Read every value below as a machine-learned estimate of what the stated method would give, not as a calculation or measurement. Some random noise has been added.

The surrogate HSE06 prediction for the neutral-state binding energy of the H interstitial with the Zn interstitial as its nearest neighbour in monoclinic ZrO2 is 0.8 eV.
Surrogate r2SCAN segregation energy for an extra Al atom between lattice sites at the junction of Y and Si(001) (remark: an idealized interface): -1.97 eV.
With surrogate HSE06, the association energy (energy released on pairing, with all species neutral) for a single In atom replacing Si and an empty Si lattice site in adjacent positions in the HfSiO4 (I41/amd) lattice is about 1.5 eV.
When the W_i defect and Ru at an interstitial site on neighbouring sites in InGaAs2 (P-4m2) is treated with surrogate HSE06, the neutral-pair binding energy is 2.1 eV.
The surrogate HSE06 functional places the neutral complex binding energy for a defect pair in Hf0.5Zr0.5O2 in hafnia's polar orthorhombic form, with Hf and Zr in alternate (001) planes with a vacant O site next to substitutional Ca on the Hf site at 7.29 eV.
For substitutional Y on the Si site as a nearest neighbour of W occupying one Si site in SiGe, ordered as zinc blende (the real alloy is random), the defect binding energy (pair and separate parts all uncharged, positive means bound) at the surrogate HSE06 level of theory is about 1.3 eV.
Surrogate HSE06 neutral-state binding energy for a pair of adjacent defects in SiGe (F-43m) comprising the Br_Si substitutional defect and the Nb interstitial: 2.0 eV.
Note on a substitutional Ga atom at the boundary between Ge(001) and a film of amorphous Lu0.8Nb0.2O1.7 (remark: an idealized interface; a learned potential made the glass): segregation energy with surrogate r2SCAN is -0.3 eV.
